Estimated by a model fitted to DFT

Crystal & Method & Remark & Work of separation [J/m²] \\
\hline
Bi(0001) on rock salt-type NbN(110) & ML-r²SCAN+rVV10 & this method has passed no lab check, and failed one on pairs that react & 1.3 \\